Surrogate-model predictions

ML-estimated HSE06 hybrid DFT gives Co_i migration in diamond-cubic silicon (+2 charge state) a migration barrier of 0.59 eV.
surrogate HSE06 hybrid DFT predicts that Ge_i migration in θ-alumina (+2 charge state) has a migration barrier of 0.87 eV.
ML-estimated r2SCAN meta-GGA predicts that Ru_i migration in zinc-blende ZnTe (neutral) has a migration barrier of 0.84 eV.